# Learned estimates of DFT results for real and hypothetical materials

crystal & symmetry & system & functional & remark & result \\
\hline
YScO₃(110) (Pnma) grown on Zn₃Mo₂O₉(101) (P2₁/m), coincidence cell 2 & - & - & ML-r2SCAN+rVV10 with HSE06 band edges & - & valence band offset ΔEv (positive if lower in Zn₃Mo₂O₉) 0.41 eV \\
Ag₂GaSnSe₄ & No. 139 & - & ML-r²SCAN & - & estimated band-gap energy 0.00 eV \\
ZnSnF₄ & No. 15 & - & ML-rev-vdW-DF2 & - & formation energy -2.35 eV/atom \\
MgZnO₂ & No. 62 & N(O) & ML-r2SCAN with HSE06 band edges & further charges may be stable & charge-state transition level (+1/0) referenced to the VBM 0.88 eV \\
KPrO2 & R-3m & - & ML-r²SCAN & without LO-TO splitting & top zone-centre optical mode 439 1/cm \\
V(110) on top of BeAl₂O₄(101) (olivine structure) & - & - & ML-r2SCAN+rVV10 with HSE06 band edges & - & barrier height ΦBn 3.84 eV \\
Pd₂Ga on an AlGaN₂(000-1) substrate & - & - & ML-r²SCAN & - & energy per unit interface area 2.20 J/m² \\
HfTa₆Mo₂(20-3) surface & No. 12 & - & ML-r²SCAN & - & work function φ 4.57 eV \\